Estimates, from a fitted model

Each compound, then its ML-estimated E_g [eV]
RbSrVO4: 3.79
Cs2NaBiBr5.87I0.13: 2.56
AgAl0.46Sn0.54Te2: 1.01
Cs2Cd0.2Hg5.8S7: 1.64
Ni1.9Ba0.1GeO4: 3.62
Pt0.09Pd0.91Se2: 0.55
BaZnSeO: 3.33
Rb0.7Cs0.3CdCO3F: 5.02
NCaAlH2OF6: 5.76
Na2ReH9: 5.43
Rb2PdCl5Br: 1.87
GaAs0.03Sb0.97: 0.66
Ce2NF3: 2.60
Fe0.6Sc0.4SeF: 1.16
CsZr1.25W0.75O6: 3.59
Fe0.2Al1.8O3: 4.18
KZn2AlBr2O3: 5.81
La4Ti3Te6O6: 0.45
NdCaI4: 2.06
Ba2TaSe3N: 1.62
CsI0.02Cl0.98: 7.94
Sr4GaNbO8 (Cmmm): 3.91
Ni0.01V0.99SCl: 1.38
BiSn2I5: 1.52
Na2SnS4Zn: 2.59
HoFe0.2Cr0.8O3: 2.36
Pb2Bi2Se4.5O0.5: 0.41
bismuth nitride (BiN): 0.41
PbH4S2O9: 5.17
Ta1.88Nb0.12O3: 0.55
Cs2NbAgTe4: 1.44
Tl2BeGeSe4: 1.56